Calculated results with some random noise added

formula  space group  case  theory  remark  result
α-alumina  R-3c  N-on-O substitution complexed with a Zn-on-Al substitution  approximate HSE06 hybrid DFT  -  (2-/-) level relative to the valence band maximum 3.81 eV
ferroelectric orthorhombic hafnium oxide  -  C-on-O substitution complexed with a C-on-O substitution  approximate HSE06 hybrid DFT  the host may rearrange around C_O–C_O(+6); C_O–C_O(+6) may not be converged; C_O–C_O(+4) may not be converged; a level of C_O–C_O may be missing  (4+/6+) level relative to the valence band maximum 1.43 eV